Properties predicted by machine learning for possibly hypothetical materials:

interface between Pt3Sn(111) and brookite-type TiO2(001) by ML-r2SCAN+rVV10 -> spacing 2.08 Å
Ag(111) on Ca-ended CaSnO3(010) (orthorhombic perovskite structure) by ML-r2SCAN+rVV10 -> spacing 2.60 Å